Machine-learning estimates, not calculations

1. In0.5Ga0.5As, with In and Ga in alternate (001) planes (the real alloy is mostly random), nearest-neighbour pair of an empty In lattice site and one P atom in place of a host In atom: ML-estimated HSE06 (remark: shallow levels aren't counted) 0/-1 ionization level above the VBM 0.49 eV
2. 4H-SiC, 1NN complex of Nb occupying one C site with Cl at a site normally held by C: surrogate HSE06 (remark: shallow levels aren't counted) +2/+1 thermodynamic level (from VBM) 2.2 eV